Surrogate-model predictions

* monoclinic ZrO2 (P21/c), Cl on O's site next to Hf on Zr's site: ML-estimated HSE06 binding energy (positive if they attract) (Cl_O(+3) + Hf_Zr(0) → Cl_O–Hf_Zr(+3)) -0.04 eV
* hafnium oxide (Pca2_1, #29), Mg–Li defect pair (Mg_{Hf}–Li_{i}): estimated HSE06 binding energy (positive if they attract) (Mg_Hf(0) + Li_i(+1) → Mg_Hf–Li_i(+1)) 0.7 eV
* HZO (Pc, #7), Be–N defect pair (Be_{Hf}–N_{O}), an ordered alloy: ML-predicted HSE06 binding energy (positive if they attract) (Fermi level at the conduction band's bottom) -0.46 eV
* alpha-Al2O3 (R-3c), Te on O's site next to Y on Al's site: estimated HSE06 binding energy (positive if they attract) (Fermi level at mid-gap) 0.37 eV
* alpha-quartz SiO2 (P3221), F on O's site next to interstitial vanadium (V, which isn't a vacancy): estimated HSE06 binding energy (positive if they attract) (between neutral defects) 3.01 eV
* 2H-tungsten diselenide (P6_3/mmc, #194), Be–Cl defect pair (Be_{W}–Cl_{Se}): ML-estimated HSE06 binding energy (positive if they attract) (Be_W(-3) + Cl_Se(+1) → Be_W–Cl_Se(-2)) 2.01 eV
* silicon, Li–N defect pair (Li_{i}–N_{i}): estimated HSE06 binding energy (positive if they attract) (Li_i(+1) + N_i(0) → Li_i–N_i(+1)) 0.68 eV
* beta-gallium oxide, Ca–Cu defect pair (Ca_{Ga}–Cu_{Ga}): estimated HSE06 binding energy (positive if they attract) (Ca_Ga(0) + Cu_Ga(0) → Ca_Ga–Cu_Ga(0)) 0.66 eV
* wurtzite GaN (P63mc), Mn on Ga's site next to S on N's site: surrogate HSE06 binding energy (positive if they attract) (Mn_Ga(-1) + S_N(+1) → Mn_Ga–S_N(0)) 0.85 eV
* wurtzite ZnO (P63mc), Ta on Zn's site next to interstitial vanadium (V, which isn't a vacancy): ML-HSE06 binding energy (positive if they attract) (Ta_Zn(+1) + vanadium_i(+1) → Ta_Zn–vanadium_i(+2)) -0.17 eV
* IGZO (P2/m, #10), Ge–W defect pair (Ge_{Zn}–W_{In}), an ordered alloy: surrogate HSE06 binding energy (positive if they attract) (Ge_Zn(+2) + W_In(+1) + e⁻ → Ge_Zn–W_In(+2)) -0.51 eV
* gallium arsenide, Ag–C defect pair (Ag_{Ga}–C_{As}): ML-HSE06 binding energy (positive if they attract) (Ag_Ga(-2) + C_As(-1) → Ag_Ga–C_As(-3)) -0.67 eV
* rutile tin dioxide, C–N defect pair (C_{O}–N_{O}): ML-estimated HSE06 binding energy (positive if they attract) (Fermi level at mid-gap) 2.97 eV
* 4H-silicon carbide, Fe–Ga defect pair (Fe_{C}–Ga_{Si}): ML-predicted HSE06 binding energy (positive if they attract) (Fermi level at mid-gap) 0.87 eV
* β-Si3N4 (P63/m), vacancy of Si next to interstitial K: ML-estimated HSE06 binding energy (positive if they attract) (Fermi level at mid-gap) 4.06 eV
* 2H-tungsten disulfide, Sn–Ta defect pair (Sn_{W}–Ta_{W}): surrogate HSE06 binding energy (positive if they attract) (Sn_W(0) + Ta_W(-1) → Sn_W–Ta_W(-1)) -0.11 eV
* tetragonal strontium titanate (I4/mcm, #140), Se–Be defect pair (Se_{O}–Be_{i}): ML-predicted HSE06 binding energy (positive if they attract) (Se_O(0) + Be_i(+2) → Se_O–Be_i(+2)) 0.01 eV
* h-boron nitride (P6_3/mmc, #194), Ga–Be defect pair (Ga_{N}–Be_{i}): ML-predicted HSE06 binding energy (positive if they attract) (Fermi level at mid-gap) 3.25 eV
* diamond (carbon), Al–Bi defect pair (Al_{C}–Bi_{C}): estimated HSE06 binding energy (positive if they attract) (Al_C(-1) + Bi_C(-1) → Al_C–Bi_C(-2)) -0.77 eV
* diamond-cubic Ge (Fd-3m), Zn on Ge's site next to Zn on Ge's site: ML-HSE06 binding energy (positive if they attract) (Fermi level at the valence band's top) -0.11 eV
* zinc-blende SiGe, As–Cu defect pair (As_{Ge}–Cu_{i}), an ordered alloy: ML-HSE06 binding energy (positive if they attract) (between neutral defects) 0.77 eV
* indium phosphide, Cu–Ga defect pair (Cu_{In}–Ga_{P}): ML-HSE06 binding energy (positive if they attract) (Cu_In(-2) + Ga_P(0) → Cu_In–Ga_P(-2)) 0.57 eV
* hexagonal lanthanum oxide, Zr–Li defect pair (Zr_{La}–Li_{i}): ML-predicted HSE06 binding energy (positive if they attract) (Zr_La(-1) + Li_i(+1) → Zr_La–Li_i(0)) 0.48 eV